Rough figures, taken from calculations and perturbed at random.

If approximate r2SCAN is used for Sn in place of Ga or In at the interface of In0.25Ga0.75As on GaAs(001) (0.78×10¹⁴ per cm²), the resulting interfacial segregation energy relative to bulk In0.25Ga0.75As is 0.09 eV.
Entry for magnesium sitting on gallium or indium sites where the In0.25Ga0.75N layer meets the underlying GaN(0001) (2.85×10¹⁴ per cm²): approximate r2SCAN interfacial segregation energy relative to bulk In0.25Ga0.75N = about 0.0 eV.
Approximate r2SCAN predicts the interfacial segregation energy relative to bulk GaN for silicon sitting on aluminum or gallium sites where the Al0.25Ga0.75N layer meets the underlying GaN(0001) (0.95×10¹⁴ per cm²) to be about 0.08 eV.
Approximate r2SCAN | cadmium sitting on aluminum or gallium sites where the AlAs layer meets the underlying GaAs(001) (1.56×10¹⁴ per cm²) | interfacial segregation energy relative to bulk AlAs | about -0.04 eV
The short answer is that the approximate r2SCAN interfacial segregation energy relative to bulk GaAs for iron sitting on gallium or indium sites where the In0.5Ga0.5P layer meets the underlying GaAs(001) (1.56×10¹⁴ per cm²) is about -0.10 eV.
Density functional theory with approximate r2SCAN puts the dopant segregation energy (interface minus Ge bulk) for interstitial oxygen at the interface of Si0.5Ge0.5 grown on (001)-oriented germanium (1.55×10¹⁴ per cm²) (remark: the alloy is an ordered stand-in) at -1.78 eV.
Method: approximate r2SCAN; property: dopant segregation energy (interface minus Si bulk); structure: interstitial fluorine at the interface of germanium grown on (001)-oriented silicon (0.84×10¹⁴ per cm²); value: about -0.27 eV.
If you need the dopant segregation energy (interface minus Si bulk) for Te in place of Ge or Si at the interface of Si0.75Ge0.25 on Si(001) (0.84×10¹⁴ per cm²) (remark: the alloy is an ordered stand-in), approximate r2SCAN gives about 0.0 eV.
Applied to antimony substituted for germanium or silicon at the interface of Ge grown on Si(111) (1.95×10¹⁴ per cm²), approximate HSE06 gives the dopant segregation energy (interface minus Si bulk) as 0.0 eV.
Here the interfacial segregation energy relative to bulk In0.5Al0.5P for H as an interstitial at the interface of In0.5Al0.5P on In0.5Ga0.5P(001) (1.55×10¹⁴ per cm²) is given by approximate r2SCAN as -0.04 eV.
The interfacial segregation energy relative to bulk In0.5Ga0.5P for germanium incorporated on aluminum, gallium or indium sites at the interface between In0.5Al0.5P and the In0.5Ga0.5P(001) substrate (1.55×10¹⁴ per cm²), according to approximate HSE06, is about -0.1 eV.
The short answer is that the approximate r2SCAN dopant segregation energy (interface minus Si bulk) for the Si0.5Ge0.5/Si(001) heterostructure with an interfacial Ge or Si atom replaced by Zn (0.84×10¹⁴ per cm²) (remark: the alloy is an ordered stand-in) is about -0.45 eV.
The predicted interfacial segregation energy relative to bulk Si0.5Ge0.5 for Se in place of Ge or Si at the interface of Si0.5Ge0.5 on Si(111) (1.95×10¹⁴ per cm²) (remark: the alloy is an ordered stand-in), using approximate HSE06, is 0.0 eV.
For the dopant segregation energy (interface minus Ge bulk) of Na as an interstitial at the interface of Ge on Si(001) (0.84×10¹⁴ per cm²), approximate r2SCAN yields -0.1 eV.
